These calculated values have been blurred a little, so none is exact

monoclinic HfO2, Lu atom occupying a Hf site paired with a Cu interstitial
functional: approximate HSE06
binding energy (positive if they attract) (between neutral defects): 4.78 eV